A fitted model's guesses.

Ta3Pd2Cu2 in Cmmm / ML-r²SCAN / energy width ΔE of the hyperbolic window: 0.000 eV
Ti₈Si₃Mn in Cmmm / ML-r²SCAN / energy width ΔE of the hyperbolic window: 0.000 eV